| compound | method | remark | E_c(second layer) - E_c(first layer) [eV] |
|---|---|---|---|
| LaxBi1−xScO3 (x = 0.5)/BaSnO3, (001) orientation, at the in-plane lattice constant of PbHfO3 | an ML model of a dielectric-dependent hybrid with spin–orbit coupling | this method failed a lab check | -2.01 |
| La0.5Bi0.5Al0.75Sc0.25O3/AgTaO3, (001) orientation, at the in-plane lattice constant of BaSnO3 | an ML model of a dielectric-dependent hybrid with spin–orbit coupling | this method failed a lab check | -0.49 |
| Ba0.5Ca0.5Hf0.25Ti0.75O3/BiAl0.5Y0.5O3 on CaHfO3(001) | an ML model of a dielectric-dependent hybrid with spin–orbit coupling | this method failed a lab check | 0.60 |
| β-AlxIn1−xGaO3 (x = 0.5)/β-Al0.25In0.25Ga1.5O3, (010) orientation, at the in-plane lattice constant of β-Al0.5Ga1.5O3 | an ML model of a dielectric-dependent hybrid with spin–orbit coupling | this method failed a lab check | 0.13 |